# Properties predicted by machine learning

Crystal; Symmetry; System; Functional; IP [eV]
ZnTiSiO5; P-1; (110) surface; ML-r2SCAN+U; 7.7